# Estimates from a network trained on simulations (not first-principles results)

[ML-r2SCAN+rVV10] orthorhombic MgSiAsP (011) surface [I2₁2₁2₁]: E_surf = 1.02 J m⁻²